Estimated by a model fitted to DFT

| compound | symmetry | case | theory | remark | result |
|---|---|---|---|---|---|
| diamond cubic Si | - | single Pd atom replacing Si next to the Se_Si substitutional defect | estimated HSE06 | shallow levels aren't counted | transition level for +2/+1 relative to the VBM 0.26 eV |
| SrTiO3 | I4/mcm | -1 state of F on interstitial sites, tetragonal | estimated r2SCAN | - | energy barrier for diffusion (excluding formation) 0.97 eV |
| bixbyite In2O3 | - | F_O-Na_In complex | ML-estimated HSE06 | - | binding energy (positive if they attract) (between neutral defects) 2.88 eV |
| Hf0.5Zr0.5O2 in hafnia's polar orthorhombic form, with Hf and Zr in alternate (001) planes | - | C at an O site next to an extra, interstitial Cu atom | ML-estimated HSE06 | - | binding energy of the pair in charge state +3 0.49 eV |
| orthorhombic Si2N2O | - | nearest-neighbor pair of selenium at a nitrogen site and a Mo_Si substitution | ML-predicted HSE06 | - | binding energy of the pair in charge state +1 0.54 eV |
| HfO2 | - | C_O with a neighbouring V_O with charge -2, monoclinic | ML-predicted HSE06 | - | migration barrier 3.33 eV |
| InGaAs2 | P-4m2 | Hf interstitial in charge state +1, ordered zinc-blende | ML-r2SCAN | - | hopping barrier for long-range diffusion 1.24 eV |
| rutile SnO2 | P42/mnm | Sr-on-Sn substitution and interstitial Cl side by side | ML-predicted HSE06 | - | defect-pair binding energy for Sr_Sn(+1) + Cl_i(+1) → Sr_Sn–Cl_i(+2) 1.03 eV |
| monoclinic ZrO2 | - | nearest-neighbor pair of a N atom at an interstitial site and an extra, interstitial Cl atom | ML-predicted HSE06 | shallow levels aren't counted | ε(0/-1) above the valence band maximum 3.01 eV |
| diamond-cubic Ge | - | As substituting for Ge paired with a Cu interstitial | ML-HSE06 | shallow levels aren't counted | +2/0 level relative to the VBM 0.55 eV |
| rock-salt TiN | - | Zr_N–V_N pair | ML-estimated r2SCAN | - | long-range migration barrier 3.76 eV |
| wurtzite GaN | - | interstitial Co atoms in the +3 charge state | ML-estimated r2SCAN | - | diffusion barrier 1.87 eV |
| anatase TiO2 | - | nearest-neighbour configuration of substitutional Ge on the Ti site and interstitial Na | estimated HSE06 | - | binding energy (positive if they attract) (Fermi level at mid-gap) 0.11 eV |
| Pt | Fm-3m | P_Pt–V_Pt pair, fcc | estimated r2SCAN | - | migration barrier 0.87 eV |
| zinc-blende SiGe | - | Se on the Si sublattice paired with a single Sn atom replacing Ge at nearest-neighbour distance, an ordered alloy | ML-estimated HSE06 | shallow levels aren't counted | distance of the +1/0 level below the conduction band 0.38 eV |
| C | Fd-3m | Be interstitial carrying total charge +2, diamond-cubic | estimated HSE06 | - | rate-limiting migration barrier 1.38 eV |
| beta-Ga2O3 | - | single Ni atom replacing Ga paired with Ca at a site normally held by Ga at nearest-neighbour distance | surrogate HSE06 | - | binding energy of the neutral pair 0.95 eV |
| cubic Y2O3 | Ia-3 | Te at an O site next to a Zn_Y substitution | ML-HSE06 | - | energy lowering upon pairing, Te_O(+2) + Zn_Y(-1) → Te_O–Zn_Y(+1) 2.55 eV |
| alpha-quartz SiO2 | P3221 | Si monovacancy directly beside B substituting for Si | ML-estimated HSE06 | - | binding energy associated with B_Si(-1) + v_Si(-2) → B_Si–v_Si(-3) -0.6 eV |
| ZnTe | - | I_int, q = +1, zinc-blende | ML-estimated r2SCAN | - | diffusion barrier 0.73 eV |
| rhombohedral LaAlO3 | - | Ba on the Al site paired with Mg at an Al site | ML-estimated HSE06 | - | binding energy (attraction positive) for Ba_Al(+2) + Mg_Al(-1) → Ba_Al–Mg_Al(+1) 0.57 eV |
| La2O3 | P-3m1 | Co in interstitial configuration carrying total charge +2, hexagonal | estimated HSE06 | - | migration barrier 1.08 eV |
| HfSiO4 | I41/amd | P on the Si sublattice and In substituting for Hf side by side | ML-estimated HSE06 | shallow levels aren't counted | -2/-4 ionization level above the VBM 6.81 eV |
| YOF | - | Mn_int [+1], rhombohedral | ML-estimated HSE06 | - | migration energy 2 eV |
| litharge-type SnO | - | S_int in charge state +2 | surrogate HSE06 | - | kinetic barrier to long-range diffusion 0.96 eV |
| h-BN | - | Ga_B substitutional defect directly beside substitutional As on the B site | ML-predicted HSE06 | - | charge-conserving binding energy for As_B(+1) + Ga_B(0) → As_B–Ga_B(+1) 0.23 eV |
| zircon, ZrSiO4 | - | 0 state of Zn in interstitial configuration | surrogate HSE06 | - | rate-limiting migration barrier 0.4 eV |
| 2H-AlN | - | Ga_Al-N_Al pair | surrogate HSE06 | - | binding energy (positive if they attract) (Ga_Al(0) + N_Al(+1) → Ga_Al–N_Al(+1)) 0.1 eV |
| 4H-SiC | - | F_Si-P_Si pair | estimated HSE06 | shallow levels aren't counted | transition level below conduction band (0/-1) 0.41 eV |
| GaAs | F-43m | interstitial W diffusion, zinc-blende, charge +1 | surrogate HSE06 | - | migration energy 1.43 eV |
| cubic Sc2O3 | Ia-3 | Ca substituting for Sc directly beside a single Cu interstitial | surrogate HSE06 | - | pair binding energy at total charge -2 -0.01 eV |
| CaF2 | Fm-3m | C_F substitutional defect in the first coordination shell of one Zn atom in place of a host Ca atom | surrogate HSE06 | shallow levels aren't counted | ε(0/-1) above the valence band maximum 5.27 eV |